- P21/m HfTe3 (001)/C2/c Nb2O5 (100): ML-r2SCAN+rVV10 with HSE06 band edges (remark: this method failed a lab check) electron barrier 0.65 eV
- I4/mmm In (110)/P21/m ZrS3 (001): ML-r2SCAN+rVV10 with HSE06 band edges (remark: this method failed a lab check) electron barrier 0.24 eV
- Fm-3m Au (111)/R-3m TlBiTe2 (0001): ML-r2SCAN+rVV10 with HSE06 band edges (remark: this method failed a lab check) electron barrier -0.18 eV
- I-4 Zr3Te (100)/Fm-3m NaF (100): ML-r2SCAN+rVV10 with HSE06 band edges (remark: this method failed a lab check) electron barrier 1.48 eV
- Fm-3m Ag(110) on C2/m In2Si2O7(010): ML-r2SCAN+rVV10 with HSE06 band edges (remark: this method failed a lab check) electron barrier 1.64 eV
- P63/mmc Ti (0001)/C2/c ZrMo2O8 (001): ML-r2SCAN+rVV10 with HSE06 band edges (remark: this method failed a lab check) electron barrier 0.35 eV
- P213 CoSi(100) on P-3m1 La2O3(01-11): ML-r2SCAN+rVV10 with HSE06 band edges (remark: this method failed a lab check) electron barrier 2.13 eV
- P42/mnm RuO2 (110)/C2/m Ca3V2O8 (11-2): ML-r2SCAN+rVV10 with HSE06 band edges (remark: this method failed a lab check) electron barrier 2.47 eV